Neural-network predictions for possibly hypothetical materials:

With ML-r²SCAN+rVV10, we obtain for Zr$_{3}$PoGeP$_{6}$SeS$_{20}$ (C2/m) (T = 300 K) an isotopically pure lattice thermal conductivity of 0.91 W/(m K).

Calculations on Co$_{4}$Ni$_{3}$ (I4/mmm) with ML-DFT-PBEsol yield a phonon-limited resistivity at 300 K of 2.29 μΩ cm.

Calculations on RbLaTiS$_{4}$ (P2$_{1}$/m) (T = 300 K) with ML-r²SCAN+rVV10 yield an isotopically pure lattice thermal conductivity of 0.79 W/(m K).

Calculations on BaCrHfO$_{6}$ (P-1) with ML-DFT-PBEsol yield a static dielectric constant of 14.7.

With ML-r²SCAN+rVV10, we obtain for VCd$_{2}$F$_{8}$ (P-1) an electron effective mass of 17.0 electron masses.

With ML-r²SCAN+rVV10, we obtain for K2NaAlH2F4 (I4/mmm) an estimated band gap of 6.21 eV.

With an ML model of a dielectric-dependent hybrid+SOC, we obtain for the La$_{0.5}$Bi$_{0.5}$InO$_{3}$–PbHfO$_{3}$ heterointerface on SrZrO$_{3}$(001) (remark: this method failed a lab check) an electron barrier from the first layer into the second of -0.38 eV.

With ML-DFT-r2SCAN, we obtain for Sr$_{2}$Ga$_{3}$Ge (P1) a formation energy of -0.59 eV per atom.

Calculations on H diffusing interstitially in Fr$_{3}$RhH$_{6}$ (Fm-3m) (path: the easiest) with ML-HSE06 on a learned potential's paths yield a migration barrier of 0.52 eV.

With ML-DFT-r2SCAN, we obtain for dilute-limit Ti incorporation in aluminum (Al) a heat of solution from its element of -1.15 eV.

With ML-DFT-HSE06, we obtain for the Gd$_{2}$Si$_{3}$O$_{9}$(001) surface (C2/m) (from the bulk band edges) an ionization energy of 8.08 eV.

With ML-DFT-HSE06, we obtain for KBaSiNiPt$_{2}$ (P2) an estimated band gap of 0.00 eV.

With ML-DFT-r2SCAN, we obtain for KGd2NbO6 (C2/m) a bulk modulus of 101 GPa.

Calculations on the interface between Y$_{5}$Ge$_{3}$ and Si(110) with ML-r²SCAN with HSE06 band edges (remark: this method failed a lab check) yield an electron barrier of 0.32 eV.

With ML-r²SCAN+U+rVV10, we obtain for the MgGa$_{6}$Ni$_{5}$O$_{16}$(31-3) surface (Cm) a surface energy of 1.63 J/m².

Calculations on Sr2GeO4 (Fd-3m) with ML-DFT-r2SCAN yield a static dielectric constant of 11.8.